Estimates for ideal, clean interfaces

Q: What does ML-r²SCAN+rVV10 give for the Y<sub>2</sub>BiO<sub>2</sub> (101)/Co<sub>2</sub>FeSi (111) interface?
A: The work of separation is 2.46 J/m^2.

Q: What does ML-r²SCAN+rVV10 give for the PdCoO<sub>2</sub> (0001)/RbPrSe<sub>2</sub> (10-14) interface (remark: this method failed a lab check: work of separation)?
A: The work of separation is 1.91 J/m^2.

Q: What does ML-r²SCAN+rVV10 give for the BaSrTi<sub>2</sub>O<sub>6</sub> (110) [perovskite (100)]/LaOF (001) interface?
A: The work of separation is 2.02 J/m^2.

Task: estimate the ML-r²SCAN+rVV10 result for the La (001)/LiGaO<sub>2</sub> (100) (β-NaFeO2 structure) interface (remark: this method failed a lab check: a work of adhesion's change between two substrates).
Answer: work of separation 2.48 J/m^2

Task: estimate the ML-r²SCAN+rVV10 result for the La (111)/WSi-terminated W<sub>5</sub>Si<sub>3</sub> (110) (W5Si3 structure) interface (remark: this method has passed no lab check, and failed one on pairs that react).
Answer: work of separation 3.01 J/m^2

Task: estimate the ML-r²SCAN+rVV10 result for Fd-3m SrPd2(100) on P4/mmm MnPt(001).
Answer: work of separation 3.13 J/m^2

Q: What does ML-r²SCAN+rVV10 give for the Be (0001)/KBr (110) interface (remark: this method failed a lab check: work of separation)?
A: The work of separation is 0.31 J/m^2.

Task: estimate the ML-r²SCAN+rVV10 result for Cmce Ga(001) on Pm-3m Cu3Au(111).
Answer: work of separation 2.32 J/m^2

Task: estimate the ML-r²SCAN+rVV10 result for the RuO<sub>2</sub> (100)/LaRhO<sub>3</sub> (100) interface (remark: this method failed a lab check: work of separation).
Answer: work of separation 2.93 J/m^2

Q: What does ML-r²SCAN+rVV10 give for the Ni<sub>2</sub>In<sub>3</sub> (10-10)/BeO (10-10) interface (remark: this method failed a lab check: work of separation)?
A: The work of separation is 1.08 J/m^2.

Q: What does ML-r²SCAN+rVV10 give for Pm-3m LaMg(110) on P6/mmm BaAg5(0001)?
A: The work of separation is 1.85 J/m^2.

Task: estimate the ML-r²SCAN+rVV10 result for R-3m Sr2NBr(10-14) on Cmc21 Sr2Nb2O7(010).
Answer: work of separation 0.96 J/m^2